# A fitted model's guesses for materials that may not exist (not first-principles results)

| crystal | method | remark | result |
|---|---|---|---|
| SrSn0.75Ge0.25O3/KTaO3 heterojunction, pseudomorphic on LaAlO3(001) | an ML model of a dielectric-dependent hybrid + SOC | this method failed a lab check | conduction band offset (KTaO3 relative to SrSn0.75Ge0.25O3) -0.52 eV |
| β-AlGaO3/β-Ga2O3 heterojunction, pseudomorphic on β-Al1.5In0.5O3(001) | an ML model of a dielectric-dependent hybrid + SOC | this method failed a lab check | conduction band offset (β-Ga2O3 relative to β-AlGaO3) -0.92 eV |
| SrZr0.25Hf0.75O3/Sr0.5Pb0.5Hf0.25Ti0.75O3 on PrScO3(001) | an ML model of a dielectric-dependent hybrid + SOC | this method failed a lab check | conduction band offset (Sr0.5Pb0.5Hf0.25Ti0.75O3 relative to SrZr0.25Hf0.75O3) -2.13 eV |
| SrZr0.25Sn0.75O3/NaTa0.5Sb0.5O3 heterojunction, pseudomorphic on BaTi0.25Ge0.75O3(001) | an ML model of a dielectric-dependent hybrid + SOC | this method failed a lab check | conduction band offset (NaTa0.5Sb0.5O3 relative to SrZr0.25Sn0.75O3) -0.54 eV |
| Ca0.5Pb0.5ZrO3/PbZr0.25Ti0.75O3 heterojunction, pseudomorphic on BiScO3(001) | an ML model of a dielectric-dependent hybrid + SOC | this method failed a lab check | conduction band offset (PbZr0.25Ti0.75O3 relative to Ca0.5Pb0.5ZrO3) -2.00 eV |
| Sr0.5Ca0.5TiO3/LaGa0.25Sc0.75O3 heterojunction, pseudomorphic on SrTiO3(001) | an ML model of a dielectric-dependent hybrid + SOC | this method failed a lab check | conduction band offset (LaGa0.25Sc0.75O3 relative to Sr0.5Ca0.5TiO3) 2.72 eV |
| Sr0.5Ca0.5TiO3/LaScO3 heterojunction, pseudomorphic on BaZrO3(001) | an ML model of a dielectric-dependent hybrid + SOC | this method failed a lab check | conduction band offset (LaScO3 relative to Sr0.5Ca0.5TiO3) 2.37 eV |
| Ca0.5Pb0.5TiO3/Ba0.5Pb0.5Hf0.5Ti0.5O3 on Sr0.5Pb0.5HfO3(001) | an ML model of a dielectric-dependent hybrid + SOC | this method failed a lab check | conduction band offset (Ba0.5Pb0.5Hf0.5Ti0.5O3 relative to Ca0.5Pb0.5TiO3) 0.65 eV |